Output of a DFT surrogate for possibly hypothetical materials (not simulated directly):

ML-DFT-r2SCAN run on Al4 La2 Mg1 Sc1 Zn2 (R3m) finished: avg. Im ε_inter for λ from 800 to 2500 nm = 38.2
ML-DFT-r2SCAN run on Y6ZnCo5Sn5 (P-62m) finished: avg. Im ε_inter for λ from 800 to 2500 nm = 27.9
ML-DFT-r2SCAN run on Ga1 Mg1 Sr1 Zn1 (R3m) finished: avg. Im ε_inter for λ from 800 to 2500 nm = 27.0
ML-DFT-r2SCAN run on GaCo2Ni2Bi (P-62m) finished: avg. Im ε_inter for λ from 800 to 2500 nm = 43.6